A fitted model's guesses for materials that may not exist.

[ML-r2SCAN] cubic NaSr4Sb3O12 (No. 229): elastic tensor component C11 = 250 GPa
[ML-r2SCAN] orthorhombic La3Zr9Mn2N12 (No. 38): elastic tensor component C11 = 347 GPa
[ML-r2SCAN] tetragonal Sc2TeCoIr2Zn2 (No. 115): elastic tensor component C11 = 214 GPa
[ML-r2SCAN+rVV10] hexagonal Ba2ZnNiGe2 (No. 187): elastic tensor component C11 = 97 GPa
[ML-r2SCAN] hexagonal Ti6IrSn2 (No. 189): elastic tensor component C11 = 209 GPa
[ML-r2SCAN+rVV10] triclinic Sr3YNi2 (No. 1): elastic tensor component C11 = 38 GPa
[ML-r2SCAN] Ca2Os3B5 (C2): elastic tensor component C11 = 256 GPa
[ML-r2SCAN+rVV10] orthorhombic Ge3H10CdCl2O2Se (No. 33): elastic tensor component C11 = 22 GPa
[ML-r2SCAN] orthorhombic BaMgZr2N4 (No. 63): elastic tensor component C11 = 313 GPa
[ML-r2SCAN] tetragonal ThCr4Al8 (No. 139): elastic tensor component C11 = 225 GPa
[ML-r2SCAN] orthorhombic Ga2GeP (No. 63): elastic tensor component C11 = 135 GPa
[ML-r2SCAN] tetragonal AgNi2Rh (No. 123): elastic tensor component C11 = 272 GPa
[ML-r2SCAN] Pd8InSe2 (C2/m): elastic tensor component C11 = 177 GPa
[ML-r2SCAN] monoclinic Au2GeSi (No. 11): elastic tensor component C11 = 135 GPa
[ML-r2SCAN+rVV10] triclinic ReCO4N3H6 (No. 2): elastic tensor component C11 = 38 GPa
[ML-r2SCAN] monoclinic ZrPtMg11 (No. 12): elastic tensor component C11 = 107 GPa
[ML-r2SCAN] LaAg3Ir4O12 (Im-3): elastic tensor component C11 = 341 GPa
[ML-r2SCAN+rVV10] C23H16O (P-1): elastic tensor component C11 = 19 GPa
[ML-r2SCAN] InPd2Ga (P4/mmm): elastic tensor component C11 = 174 GPa
[ML-r2SCAN] orthorhombic MnOs6Zn5 (No. 65): elastic tensor component C11 = 394 GPa
[ML-r2SCAN] cubic Sc2CuMg (No. 225): elastic tensor component C11 = 94 GPa
[ML-r2SCAN] Sr2La2LuZnPt (Cm): elastic tensor component C11 = 49 GPa
[ML-r2SCAN] cubic MgAuBi (No. 216): elastic tensor component C11 = 92 GPa
[ML-r2SCAN] cubic Ba2IrNbO6 (No. 225): elastic tensor component C11 = 346 GPa